Approximate values: calculated results with some random noise added.

Here the metastable (7+/6+) level's depth below the conduction band minimum for a tantalum–carbon defect pair (TaZr–CO) in monoclinic ZrO2 (remark: the host may rearrange around C_O–Ta_Zr(+7); C_O–Ta_Zr(+7) may not be converged) is given by approximate HSE06 hybrid DFT as about 2.52 eV.
The short answer is that the approximate r2SCAN+rVV10 with HSE06 band edges E_c(top layer) - E_c(bottom layer) for 1L-GeBi2Te4/1L-HfSe2 is -0.21 eV.
As for ZnSe/MgS on ZnSe(001), the E_v(first layer) - E_v(second layer) with approximate HSE06 + SOC comes out at 1.65 eV.
The entry for Cu migration by the vacancy mechanism in ZnS (F-43m, zinc-blende, on Zn's site, paired with a vacancy of Zn, charge -2, unpaired electrons: 1) records the approximate r2SCAN meta-GGA peak energy of the highest guest-atom jump as 1.1 eV.
The value we adopt for the approximate HSE06 hybrid DFT pair binding energy for neutral defects (isolated defects minus complex) of a magnesium–beryllium defect pair (MgSi–BeSi) in 4H-SiC is about 0.7 eV.
Result for an yttrium–yttrium defect pair (YZr–YHf) in monoclinic ordered Hf0.5Zr0.5O2 (Pc, an ordered alloy), approximate HSE06 hybrid DFT level, pair binding energy for E_F at the CBM (isolated defects minus complex): about -0.58 eV.
